Estimates for ideal, clean interfaces

Crystal, Theory, Remark, Ideal work of separation (W_sep) [J/m²]
P63/mmc Mo2GaC(0001) on Fd-3m YPt2(111), ML-r2SCAN+rVV10, -, 4.52
P-6m2 TaN(10-10) on P63/mmc YSF(10-10), ML-r2SCAN+rVV10, this method failed a lab check: work of separation, 0.46